Estimates from a network trained on simulations for possibly hypothetical materials (not calculations).

MgCd2Se3 in Cc, neutral magnesium vacancy, Mg-rich / ML-r2SCAN+rVV10 / formation energy 5.4 eV
Ru5Sb in P-62m / ML-r2SCAN+rVV10 / shear modulus 117 GPa
interface of β-Al0.25In0.5Ga1.25O3 with β-Al1.25In0.25Ga0.5O3, (010) orientation, at the in-plane lattice constant of β-Ga2O3 / an ML model of a dielectric-dependent hybrid+SOC (remark: this method failed a lab check) / electron barrier from the first layer into the second 1.1 eV
a-HfSiO4 with a Ta3Sb metal gate / ML-r²SCAN (remark: a learned potential made the glass; this method failed a lab check) / effective work function 4.5 eV
NiSi15B8P8 in C2 / ML-r²SCAN / formation energy -0.1 eV per atom
Zr3Al7 in C2/m, (31-1) face / ML-r²SCAN / surface energy 1.5 J/m²
LaF3 (lanthanum(III) fluoride) in Pnma, (010) face, from the bulk band edges / ML-HSE06 / ionization energy 10.1 eV
B2VIr in Fm-3m, (110) face / ML-r²SCAN / work function 4.8 eV
Hf5NbS8 in Pm / ML-r²SCAN / mean linear thermal expansion at 300 K 9 ppm/K
Ca2In on GaN (0001) / ML-r2SCAN with HSE06 band edges (remark: this method failed a lab check) / electron barrier 1.1 eV
LaYMgO4 in P21/m / ML-HSE06 / estimated band gap 4.8 eV
Ce2GeSi3 in Pmma / ML-GGA-PBEsol / bulk modulus 85 GPa
Nb4MoS10 in R3m, (11-20) face / ML-r2SCAN+rVV10 / surface energy 1.4 J/m²
N3Hg3C in Fd-3m / ML-r²SCAN / phonon-limited resistivity at 300 K 56 μΩ cm
LiTa3Ni4 in I4/mmm / ML-r²SCAN / bulk modulus 190 GPa
stack with a mixed oxide of aluminum (75%) and thallium (25%) between amorphous SiO2 and amorphous HfO2 / ML-r²SCAN (remark: a learned potential made the glass; this method failed a lab check; the HfO2 is largely crystalline) / threshold shift -0.31 V